Machine-learning estimates, not calculations

| formula | symmetry | system | theory | result |
|---|---|---|---|---|
| polar orthorhombic HfO2 | Pca21 | Be_i-Sr_Hf complex | ML-HSE06 | pair binding energy for (Sr_Hf–Be_i) (q = -4) formed from Sr_Hf (q = -2) + Be_i (q = -2) (energy released on pairing) -0.03 eV |
| α-Al2O3 | R-3c | C on Al's site next to interstitial F | ML-estimated HSE06 | pair binding energy for (C_Al–F_i) (q = -4) formed from C_Al (q = -3) + F_i (q = -1) (energy released on pairing) -0.28 eV |
| Si | - | Cl_i-Au_Si complex | ML-predicted HSE06 | pair binding energy for (Au_Si–Cl_i) (q = -1) formed from Au_Si (q = -1) + Cl_i (q = 0) (energy released on pairing) 1.43 eV |